At the ML-r2SCANh level, ZnHfN2 [#156] shows a static dielectric constant of 33.3. According to ML-r²SCAN, RbCoC4O4 [#15] has a static dielectric constant of 4.56. According to ML-r²SCAN, Be2GeP2F17 [#29] has a static dielectric constant of 4.09. At the ML-r2SCAN+rVV10 level, Na4SnSe4 [#62] shows a static dielectric constant of 8.6. According to ML-r2SCAN, with HSE06's ε∞, Li4La8MgCu3O19 [#2] has a static dielectric constant of 30.0. According to ML-r2SCAN+U and HSE06, Ba4Mn2CrMoO12 [#166] has a static dielectric constant of 34.5. According to ML-r2SCAN and r2SCAN+rVV10, ZnSc2O4 [#121] has a static dielectric constant of 12.8. According to ML-r²SCAN, SrAl2C2 [#164] has a static dielectric constant of 19.2. At the ML-r2SCANh level, ordered MgTe0.2Se0.6S0.2 [#2] shows a static dielectric constant of 15.8. At the ML-r²SCAN level, CsSbF4 [#148] shows a static dielectric constant of 7.8. According to ML-r2SCANh, Y6Bi17RhO36 [#1] has a static dielectric constant of 25.7. According to ML-r2SCANh, Nb3V2Bi5O20 [#52] has a static dielectric constant of 50.3. According to ML-r2SCAN+U, with HSE06's ε∞, PbCu2Ge2O7 [#63] has a static dielectric constant of 13.1. At the ML-r2SCAN0 level, Ba23BeZr4O32 [#8] shows a static dielectric constant of 21.7. At the ML-r2SCAN and r2SCAN+rVV10 level, Sr3LaBiS6 [C2/m] shows a static dielectric constant of 20.3. At the ML-r2SCAN+U level, Sr4NiO6 [#167] shows a static dielectric constant of 14.8. At the ML-r2SCAN and r2SCAN+rVV10 level, Cd3SbN [#194] shows a static dielectric constant of 40.4. According to ML-r2SCAN and r2SCAN+rVV10, CaAg2S2 [#15] has a static dielectric constant of 13.3. According to ML-r²SCAN, Cu2CdSnSe3S [#8] has a static dielectric constant of 14.9. At the ML-r²SCAN level, Sr3Cd3(TeO6)(PO4)2 [#146] shows a static dielectric constant of 13.4. According to ML-r2SCAN+U+rVV10 and PBEsol+U, CoBr2·2H2O [#12] has a static dielectric constant of 7.4. According to ML-r²SCAN, Au2(Te2O5)(TeO3)2 [#29] has a static dielectric constant of 14.1. At the ML-r²SCAN level, Y2Cr3O12 [Fd-3m] shows a static dielectric constant of 8.9. According to ML-r2SCAN+rVV10, Mg3SO6 [#148] has a static dielectric constant of 8.8. According to ML-r²SCAN, AlGa2AsP2O12 [Pnma] has a static dielectric constant of 7.9. At the ML-r²SCAN level, NiGaON [#29] shows a static dielectric constant of 10.5. At the ML-r2SCAN and r2SCAN+rVV10 level, WI7BrCl [#14] shows a static dielectric constant of 10.9. According to ML-r2SCAN and r2SCAN+rVV10, CaSiAs2S6 [#148] has a static dielectric constant of 9.8. At the ML-HSEsol level, BeGa3As3S [#31] shows a static dielectric constant of 11.0. At the ML-r²SCAN level, KScP2O7 [#2] shows a static dielectric constant of 8.0. At the ML-GGA-PBEsol level, SrScAlTiO6 [#8] shows a static dielectric constant of 21.8. At the ML-r²SCAN level, GeAsSe4S2 [#1] shows a static dielectric constant of 7.8.